These calculated values have been blurred a little, so none is exact.

As for La on Ca's site in CaF2 (Fm-3m) (remark: the host may rearrange around La_Ca(-1)), the E_c − ε(0/−) with approximate HSE06 comes out at 0.86 eV.
The approximate HSE06 number for the E_c − ε(3+/+) of the vacancy-H pair (V_O–H_i) in α-BeO (remark: the atom fills the vacancy) is about 7.4 eV.
For Hf-site Ti in polar orthorhombic HfO2 (#29) (remark: the host may rearrange around Ti_Hf(+2)), the E_c − ε(2+/+) at the approximate HSE06 level of theory is 5.44 eV.
Approximate HSE06 puts the donor ionization energy (+/0) for the C-Ge pair (C_N–Ge_Si) in β-Si3N4 at about 4.76 eV.
The donor ionization energy (+/0) that approximate HSE06 assigns to interstitial H in 2H-MoS2 (P63/mmc) is about 0.2 eV.
Approximate HSE06 puts the E_c − ε(3+/+) for Sc on Si's site next to Si on C's site in 4H-SiC (P63mc) at 2.21 eV.
The E_c − ε(0/−) obtained with approximate HSE06 for Ga-site Li in beta-Ga2O3 (#12) is about 2.24 eV.
For a system consisting of C on O's site next to Zr on In's site in bixbyite In2O3 (Ia-3) (remark: the host may rearrange around C_O–Zr_In(+5); C_O–Zr_In(+5) may not be converged; C_O–Zr_In(+2) has rearranged away from the named sites), the approximate HSE06 E_c − ε(5+/2+) is about 1.04 eV.
The approximate HSE06 prediction for the E_c − ε(3+/+) of the Zr-vacancy pair (Zr_Ga–V_O) in beta-Ga2O3 (remark: Zr_Ga–v_O(+3) has rearranged away from the named sites) is 1.8 eV.
Here the donor ionization energy (+/0) for a Si-vacancy complex (Si_C–V_C) in cubic C (#227) is given by approximate HSE06 as 5.1 eV.
For Sr on Hf's site next to W on Hf's site in HfZrO4 (Pc, an ordered alloy), the E_c − ε(0/−) at the approximate HSE06 level of theory is 2.31 eV.
For the E_c − ε(0/−) for the Be-vacancy pair (Be_Ga–V_Ga) in α-GaN (remark: Be_Ga–v_Ga(0) can rearrange into a lower defect; Be_Ga–v_Ga can rearrange into a lower defect), the approximate HSE06 value is about 1.6 eV.
Using approximate HSE06, we find that the E_c − ε(2−/4−) for the Si-O pair (Si_Hf–O_i) in m-HfO2 (remark: some electrons of Si_Hf–O_i(-4) may be the host's own; Si_Hf–O_i(-4) may not be converged) is about 0.8 eV.
Modelling the Sb-Zn pair (Sb_Si–Zn_Si) in diamond cubic Si (#227) with approximate HSE06, one finds that the E_c − ε(0/−) is 0.98 eV.
Within approximate HSE06, the E_c − ε(2+/0) for the Al-S pair (Al_Ga–S_O) in monoclinic Ga2O3 comes to 2.69 eV.
